Machine-learning estimates for real and hypothetical materials (not simulated directly)

When LuB2 on GaP(110) is calculated with ML-r²SCAN with HSE06 band edges (remark: this method failed a lab check), the electron injection barrier is 1.1 eV.
We ran ML-HSE06 hybrid DFT on LiAlGeSe4 [I-4] and found that its predicted energy gap is 2.9 eV.
When the Si/amorphous Ga0.9Dy0.1Sn1.95 interface is calculated with ML-r²SCAN with hybrid band edges (remark: a learned potential made the glass; this method failed a lab check; 4f levels left out), the conduction band discontinuity (insulator relative to the semiconductor) is 0.7 eV.
When R-3m Bi(0001) on top of P6_3mc AlN(10-10) is calculated with ML-r²SCAN+rVV10 with HSE06 band edges (remark: this method failed a lab check), the electron injection barrier is 3.1 eV.